- VSn2 deposited on GaP(001): ML-DFT-r2SCAN areal energy density of the interface 0.84 J/m^2
- VNi2Ga on GaP(001): ML-DFT-r2SCAN areal energy density of the interface 0.55 J/m^2
- HfH2 deposited on InAs(001): ML-DFT-r2SCAN areal energy density of the interface 0.58 J/m^2
- ScPd on InP(001): ML-DFT-r2SCAN areal energy density of the interface -0.28 J/m^2
- YPd3 deposited on ZnS(001): ML-DFT-r2SCAN areal energy density of the interface 0.01 J/m^2
- La3Sn7 on Si(111): ML-DFT-r2SCAN areal energy density of the interface 0.34 J/m^2
- VNi3 deposited on Si(001): ML-DFT-r2SCAN areal energy density of the interface -0.01 J/m^2
- NbPt2 deposited on AlGaAs2(001): ML-DFT-r2SCAN areal energy density of the interface 0.92 J/m^2
- ZrPt3 deposited on ZnO(10-10): ML-DFT-r2SCAN areal energy density of the interface 0.54 J/m^2
- LaIr2 deposited on ZnTe(110): ML-DFT-r2SCAN areal energy density of the interface 0.06 J/m^2
- ScSi on AlGaAs2(001): ML-DFT-r2SCAN areal energy density of the interface -0.17 J/m^2
- VCoSi deposited on AlSb(001): ML-DFT-r2SCAN areal energy density of the interface 1.70 J/m^2
- Ti deposited on BP(110): ML-DFT-r2SCAN areal energy density of the interface -0.93 J/m^2
- K on GaN(000-1): ML-DFT-r2SCAN areal energy density of the interface 1.70 J/m^2
- ScPd deposited on InAlAs2(110): ML-DFT-r2SCAN areal energy density of the interface 0.03 J/m^2
- LaGe deposited on N-terminated diamond(001): ML-DFT-r2SCAN areal energy density of the interface 1.80 J/m^2